A fitted model's guesses for possibly hypothetical materials (not calculations).

TeNb2O6 [R3]; ML-DFT-r2SCAN; distance to the next conduction band: 0.19 eV
Tl4Ge4Se9O3 [Pbca]; ML-r2SCAN+rVV10; mean phonon frequency: 177 cm-1
trigonal Na2HfP2O8 [P-3, no. 147]; ML-DFT-r2SCAN; r2SCAN gap without the coupling: 5.79 eV
La11V6ZnCu12Ag [C2/m]; ML-DFT-r2SCAN; rms Fermi velocity: 1.74 ×10⁵ m/s
cubic Sc-Co-Rh compound Sc2CoRh [Fm-3m, no. 225]; ML-DFT-r2SCAN; reflectance (633 nm): 51.5 %
tetragonal rubidium cadmium tin sulfide (Rb2CdSnS4) [I-4, no. 82]; ML-r2SCAN+rVV10; distance to the next conduction band: 1.54 eV
hexagonal Tb2N2I [P6_3/mmc, no. 194]; ML-DFT-r2SCAN; Debye temperature of the mean phonon frequency: 490 K
orthorhombic SrH2TeO2F4 [Pmn2_1, no. 31]; ML-DFT-r2SCAN; total infrared intensity: 6104 km/mol
InAs(110)/GdB6 interface; ML-r2SCAN with HSE06 band edges (remark: this method failed a lab check; 4f levels left out); hole barrier: 0.75 eV
Hf–Sn–W–O glass (11.2 at.% Hf, 10 at.% Sn, 9.1 at.% W and 69.7 at.% O); ML-r2SCAN+rVV10 (remark: a learned potential made the glass); mean coordination of the cations: 5.76
monoclinic Sr-Ag-Mg compound Sr3AgMg [P2_1/m, no. 11]; ML-DFT-PBEsol; net magnetic moment: 0.002 μB per atom
Be3Zn4Ga4Co3 [Amm2]; ML-DFT-r2SCAN; highest plasma frequency: 3.82 eV
ZrNiAl-type RuScSi; ML-DFT-r2SCAN; daylight through a 10 nm film: 21.2 %
orthorhombic barium platinum oxide (Ba4Pt3O10) [Cmce, no. 64], temp. 300 K; ML-r2SCAN+U; heat capacity weighted anharmonic linewidth percent of frequency: 2.33
TiSnSi [P-1]; ML-DFT-r2SCAN; density: 5.70 g/cm³
Si1−xGex (x = 0.3125)/ZnxMg1−xS (x = 0.0625), coherently strained to (110)-oriented Ge; ML-HSE06 with spin–orbit coupling; estimated first layer's gap: 0.92 eV